{"formula": "t-HfO2 (001)/MoSe2 (0001) stack", "xc": "ML-r2SCAN+rVV10", "remark": "this method failed a lab check", "work of separation [J/m²]": 0.33}
{"formula": "Ti2O3 (11-20)/NbB2 (0001) stack", "xc": "ML-r2SCAN+rVV10", "remark": "this method failed a lab check", "work of separation [J/m²]": 2.90}
{"formula": "SrH2 (001)/Zr5Si3 (10-11) stack", "xc": "ML-r2SCAN+rVV10", "remark": "this method failed a lab check", "work of separation [J/m²]": 1.71}
{"formula": "K2Se3 (110)/AlAs (111)A stack, fit 2", "xc": "ML-r2SCAN+rVV10", "remark": "this method failed a lab check", "work of separation [J/m²]": 0.69}
{"formula": "FeAl6 (001)/BaO2 (110) stack", "xc": "ML-r2SCAN+rVV10", "remark": "this method failed a lab check", "work of separation [J/m²]": 4.20}
{"formula": "Nb (100)/monoclinic BiVO4 (010) stack", "xc": "ML-r2SCAN+rVV10", "remark": "this method failed a lab check", "work of separation [J/m²]": 2.81}
{"formula": "RbLaS2 (10-14)/YPO4 (110) stack", "xc": "ML-r2SCAN+rVV10", "remark": "this method failed a lab check", "work of separation [J/m²]": 0.56}
{"formula": "Ti5Si4 (001)/AgGaSe2 (101) stack", "xc": "ML-r2SCAN+rVV10", "remark": "this method failed a lab check", "work of separation [J/m²]": 2.08}